formula  symmetry  case  functional  remark  result
(NO)(PF6)  Pa-3  point defect S_O, at the allowed chemical potentials that minimize its formation energy  ML-r²SCAN with HSE06 band edges  further charges may be stable  energy of defect formation with the Fermi level at the gap centre 3.36 eV
amorphous Bi79Fe21 oxide  -  -  ML-r²SCAN+rVV10  a learned potential made the glass  ρ 8.01 g/cm³
Li4Zr3S8  P4132  -  ML-r²SCAN+rVV10  without LO-TO splitting  highest phonon wavenumber at q = 0 (without LO–TO splitting) 401 cm⁻¹
NaSrTaSiO6  F-43m  (100) surface  ML-r2SCAN  -  ionization potential 4.94 eV
KTaO3/SrZr0.25Sn0.75O3 interface on PrScO3(001)  -  -  an ML model of a dielectric-dependent hybrid with spin–orbit coupling  this method failed a lab check  valence-band offset (KTaO3 minus SrZr0.25Sn0.75O3) 0.52 eV
CrTi in contact with amorphous Al2O3  -  -  ML-r2SCAN  a learned potential made the glass; this method failed a lab check  effective gate work function φ_m,eff 3.69 eV
La5BiTe4  I4/m  -  ML-r2SCAN  without LO-TO splitting  highest phonon wavenumber at q = 0 (without LO–TO splitting) 142 cm⁻¹
TlCrF4(0 0 1) surface  P21/c  -  ML-r²SCAN+U  -  surface formation energy 0.33 J m⁻²
amorphous Zn0.59Si0.41O0.605N0.537  -  -  ML-r²SCAN+rVV10  a learned potential made the glass  per-atom formation energy -1.49 eV/atom
HgCr2Se3S  Imm2  -  ML-r²SCAN+rVV10  -  hole eff. mass 1.05 m_e
VFeRhGa(1 0 0) surface  F-43m  -  an ML model of the study of adsorption in HSE06 (starting from r²SCAN's structures)  -  ΔE_Cl* (HSE06) -2.02 eV
C12H26Br2N2O2  P-1  -  ML-r²SCAN+rVV10  -  CBM effective mass 2.20 m_e
Sc24Nb2VN18  P4/mmm  -  ML-r²SCAN+rVV10  -  shear modulus G 118 GPa
V2GaC(10-10) deposited on tetragonal HfO2(101)  -  -  ML-r²SCAN+rVV10 with HSE06 band edges  this method failed a lab check  Schottky barrier Φ_n 2.05 eV
Cs3RbOs2O8  P-3m1  -  ML-r2SCAN  -  static relative permittivity 8.4
HfNi2Ag10  Fmmm  point defect V_Hf⁰, at the Hf-rich extreme  ML-r2SCAN  -  formation energy E_f 2.10 eV